A fitted model's guesses for materials that may not exist.

Q: What does ML-HSE06 give for Pu₆Se₂SN₆ [Cmme]?
A: The predicted band gap is 0.23 eV.

Task: estimate the ML-HSE06 result for Sc₃AsSe₆ [F222].
Answer: predicted band gap 1.47 eV